{"formula": "RbYCdTe3", "sg": "Cmcm", "xc": "ML-r2SCAN+rVV10", "incompressibility K [GPa]": 22}
{"formula": "O6 P1 Y3", "sg": "R-3, #148", "xc": "ML-r2SCAN+U", "incompressibility K [GPa]": 125}
{"formula": "Ba2 O4 Zr1", "sg": "I4/mmm, #139", "xc": "ML-DFT-r2SCAN", "incompressibility K [GPa]": 114}
{"formula": "C1 Cu5 Ge4 Ir1 La2", "sg": "I-4m2, #119", "xc": "ML-DFT-r2SCAN", "incompressibility K [GPa]": 122}
{"formula": "Ba2 Mg6 Pb3", "sg": "P-62m, #189", "xc": "ML-DFT-r2SCAN", "incompressibility K [GPa]": 33}
{"formula": "Al3 Ba2 Rh1", "sg": "P63/mmc, #194", "xc": "ML-DFT-r2SCAN", "incompressibility K [GPa]": 45}
{"formula": "Al1 Ga1 Ir1", "sg": "P-62m, #189", "xc": "ML-DFT-r2SCAN", "incompressibility K [GPa]": 172}
{"formula": "B3 Eu4 Li1 N6", "sg": "Im-3m, #229", "xc": "ML-DFT-r2SCAN", "incompressibility K [GPa]": 86}